Machine-learning estimates, not calculations

| compound | symmetry | case | method | remark | result |
|---|---|---|---|---|---|
| SiO2 | P3221 | S_O bound to a nearest-neighbour O vacancy carrying total charge -2, α-quartz | ML-estimated r2SCAN | - | migration barrier 4.97 eV |
| rutile GeO2 | - | -1 state of mobile interstitial H | ML-estimated r2SCAN | - | migration barrier 0.8 eV |
| ZB GaAs | - | Re on Ga's site next to interstitial H | surrogate HSE06 | shallow levels aren't counted | ε(0/-1) referenced to the valence band edge 0.95 eV |
| LiTaO3 | R3c | Ge(i)(+2), rhombohedral | surrogate HSE06 | - | migration barrier 1.74 eV |
| β-Si3N4 | P63/m | nearest-neighbor pair of Li at a Si site and Ag substituting for Si | ML-HSE06 | - | equilibrium binding energy at mid-gap -1.18 eV |
| wurtzite AlN | P63mc | H_i interstitial next to a manganese interstitial | estimated HSE06 | shallow levels aren't counted | ε(+2/+1) referenced to the valence band edge 2.08 eV |
| WSe2 | - | Si(i) carrying total charge 0, bulk 2H | ML-predicted HSE06 | - | long-range migration barrier 0.99 eV |
| monoclinic ZrO2 | - | nearest-neighbour pair of substitutional Al on the Zr site and the Mn-on-Zr substitution | ML-estimated HSE06 | - | pair binding energy at total charge 0 0.55 eV |
| anatase TiO2 | I41/amd | titanium vacancy paired with a nickel atom at an interstitial site | ML-predicted HSE06 | shallow levels aren't counted | location of ε(-2/-3) above the valence band edge 2.99 eV |
| θ-Al2O3 | C2/m | first-neighbour pair formed by the O monovacancy and substitutional As on the Al site | surrogate HSE06 | - | association energy for As_Al(-1) + v_O(0) → As_Al–v_O(-1) 2.02 eV |
| LaAlO3 | R-3c | interstitial nitrogen diffusion, rhombohedral, charge +1 | surrogate r2SCAN | - | long-range migration barrier 1.9 eV |
| zircon-type HfSiO4 | - | zinc replacing a silicon atom next to interstitial silicon | ML-HSE06 | - | binding energy of the pair in charge state -2 0.86 eV |
| rock-salt MgO | - | Ni on the Mg sublattice with one Na atom in an interstitial position as its nearest neighbour | ML-HSE06 | - | binding energy (attraction positive) for Ni_Mg(-1) + Na_i(+1) → Ni_Mg–Na_i(0) 0.73 eV |
| zircon, ZrSiO4 | - | B_Zr-V_Si complex | ML-HSE06 | - | binding energy, neutral complex from neutral partners 1.5 eV |
| α-GaN | - | Zn on the Ga sublattice next to interstitial K | surrogate HSE06 | - | binding energy in the neutral charge state 3.58 eV |
| zinc-blende SiGe | F-43m | Sc at a Ge site next to interstitial Na, an ordered alloy | ML-predicted HSE06 | - | E_B (neutral) 1.66 eV |
| 4H-SiC | - | Cd_Si-N_i pair | ML-predicted HSE06 | - | pair binding energy (Cd_Si(-2) + N_i(-1) → Cd_Si–N_i(-3)) -0.8 eV |
| diamond cubic Si | Fd-3m | Ag on Si's site next to interstitial Mn | ML-HSE06 | - | pair binding energy at total charge +1 1.4 eV |
| crystalline InGaZnO4, with Ga and Zn ordered in rows | - | W replacing a Zn atom beside Lu on the In site | estimated HSE06 | - | binding energy of the complex formed via Lu_In(0) + W_Zn(+3) → Lu_In–W_Zn(+3) 0.04 eV |
| polar orthorhombic HfO2 | - | interstitial C atom [+2] | estimated HSE06 | - | migration barrier 1.19 eV |
| GaSb | - | vacancy-mediated W_Ga (V_Ga partner) carrying total charge +2, zinc-blende | ML-predicted HSE06 | - | energy barrier for diffusion (excluding formation) 2 eV |
| diamond (C) | - | nearest-neighbor pair of interstitial Mn and a P atom occupying a C site | ML-estimated HSE06 | - | association energy for P_C(0) + Mn_i(0) → P_C–Mn_i(0) 2.43 eV |
| BN | F-43m | vacancy-mediated beryllium diffusion, zinc-blende, on B's site, paired with a vacancy of B, charge -4 | ML-estimated r2SCAN | - | energy barrier for diffusion (excluding formation) 2.95 eV |
| beta-Ga2O3 | C2/m | extra O atom between lattice sites next to N substituting for O | surrogate HSE06 | - | charge-conserving binding energy for N_O(+1) + O_i(0) → N_O–O_i(+1) 1.26 eV |
| wurtzite ZnO | - | nearest-neighbour pair of Ag occupying one Zn site and F at an interstitial site | ML-estimated HSE06 | - | neutral-state association energy 0.75 eV |
| Cu2O | Pn-3m | interstitial Ti atom, q = +2, cuprite | ML-r2SCAN | - | migration enthalpy 0.69 eV |
| Si2N2O | Cmc21 | complex of the O_N substitutional defect and the Fe interstitial at nearest-neighbour separation | estimated HSE06 | - | association energy for O_N(-3) + Fe_i(0) → O_N–Fe_i(-3) 1.7 eV |
| BeO | P63mc | migration of interstitial sulfur, wurtzite, charge -2 | ML-estimated r2SCAN | - | hopping barrier for long-range diffusion 2.28 eV |
| diamond-cubic Ge | Fd-3m | substitutional Ni on the Ge sublattice next to a H interstitial | estimated HSE06 | - | binding energy (positive if they attract) (Ni_Ge(-2) + H_i(+1) → Ni_Ge–H_i(-1)) 1.35 eV |
| CoSi2 | Fm-3m | Al(Si) diffusing via V(Si), fluorite-type | ML-estimated r2SCAN | - | migration barrier 2.01 eV |
| rutile SnO2 | - | In_Sn-Lu_Sn complex | ML-HSE06 | shallow levels aren't counted | position of the -1/-2 level above the VBM 1.38 eV |
| hexagonal La2O3 | P-3m1 | nearest-neighbor pair of substitutional Mg on the La sublattice and C substituting for O | ML-estimated HSE06 | - | binding energy (positive if they attract) (C_O(+2) + Mg_La(-1) → C_O–Mg_La(+1)) 1.41 eV |